| compound | symmetry | method | r2SCAN gap with SOC [eV] |
|---|---|---|---|
| GaAu3BaS4 | P-1 | ML-r²SCAN+SOC | 1.49 |
| CuMgH20Se22I6O6 | Cm | ML-r²SCAN+SOC | 0.71 |
| Tl5Ag3(As2S6)2 | C2/c | ML-r²SCAN+SOC | 1.64 |
| In2BiRuCl2F11 | P212121 | ML-r²SCAN+SOC | 0.92 |
| Ba2Zr3BPb3Br17 | P-1 | ML-r²SCAN+SOC | 1.36 |
| Ba6Br5Cl7 | Amm2 | ML-r²SCAN+SOC | 5.20 |
| Cr2AlBiO8 | I-4m2 | ML-r²SCAN+SOC | 0.30 |
| C40H26Rb2B8 | P21/c | ML-r²SCAN+SOC | 2.21 |
| CuLiCs4Br7F7 | I-43m | ML-r²SCAN+SOC | 0.43 |
| AgSbBr6 | Ia-3 | ML-r²SCAN+SOC | 0.32 |
| SrB2Cr3O13 | Pnma | ML-r²SCAN+SOC | 2.70 |
| Pd2FeCaF12 | P-3m1 | ML-r²SCAN+SOC | 0.75 |
| Ra6TeS5 | C2/m | ML-r²SCAN+SOC | 2.32 |
| CaSr3Si2S8 | Pnma | ML-r²SCAN+SOC | 3.45 |
| PaOSF | P-1 | ML-r²SCAN+SOC | 1.24 |
| Si6H10N3O6PZn | P-1 | ML-r²SCAN+SOC | 5.20 |
| Ga2AlAs3 | I-4m2 | ML-r²SCAN+SOC | 1.34 |
| Li2NaClBr2 | P63mc | ML-r²SCAN+SOC | 5.47 |
| AlGaCdSe4 | I-4 | ML-r²SCAN+SOC | 2.19 |
| V2TiBaO8 | P-3m1 | ML-r²SCAN+SOC | 2.71 |
| PaLaSr2Te6 | P21/c | ML-r²SCAN+SOC | 0.98 |
| Sr4Ca3Mg2In4Ga2N12 | P-1 | ML-r²SCAN+SOC | 1.40 |
| P30F22N4O8 | P-1 | ML-r²SCAN+SOC | 2.35 |
| SnGeLi2 | Pnma | ML-r²SCAN+SOC | 0.25 |
| Mn2CuBiO8 | I-4m2 | ML-r²SCAN+SOC | 0.27 |
| RaBF4Br | Pmn21 | ML-r²SCAN+SOC | 5.39 |
| In2Rb3Br9 | P63/mmc | ML-r²SCAN+SOC | 2.55 |
| CsAgH2SO | C2 | ML-r²SCAN+SOC | 2.36 |
| HfPbSi2O7 | C2 | ML-r²SCAN+SOC | 3.77 |
| Cd2Ca2SrS5 | R3m | ML-r²SCAN+SOC | 2.08 |
| AgFe2NaSe2O10 | Pbcm | ML-r²SCAN+SOC | 1.42 |
| YCsSiS4 | P212121 | ML-r²SCAN+SOC | 3.32 |